Estimates, from a fitted model

For each compound: ML-estimated bandgap [electron-volts]; ML-estimated static relative permittivity; ML-estimated enthalpy of formation [eV/atom]
Hg0.7Fe0.3S | 1.37 18 -0.35
As2BiKS6 | 1.78 23 -0.44
ErRbS4Si | 3.57 10 -1.66
NaZr2MgF11 | 8.47 6.7 -3.86
Cr2H8O7P2 | 3.15 5.5 -1.34
Al0.1Ga0.9AgSe2 | 1.87 10 -0.54
Al3LaS6 | 3.21 14 -1.66
Cl18K2Sb6Tm | 3.35 13 -1.31
BiF5PdSe3Sr3 | 1.45 18 -2.55
YbSb1.92Sn0.08S4 | 1.08 40 -0.90
B8CdTe13 | 1.37 11 0.00
Ba2HfSe4 | 1.26 27 -1.99
Cs0.1Rb1.9Se [Fm-3m] | 2.52 5.9 -1.29
Li3Sb0.9As0.1 | 1.51 13 -0.72
GaLuS3 [P61] | 2.95 11 -1.60
GaGdSe3 | 1.90 15 -1.44
Cd2SeTe | 1.44 10 -0.60
CaW0.5Mo0.5O3 | 0.62 19 -2.63
CoMn3O16Ti8 | 0.84 19 -2.88
PRb3Se11Ta2 | 1.63 10 -0.84
Ba3CdO6Os | 0.69 17 -2.29
Ag3SBr0.39I0.61 | 1.00 15 -0.21
Mn0.92Ge0.08S | 2.50 16 -0.95
Li2Cr2O7 | 2.26 7.5 -1.90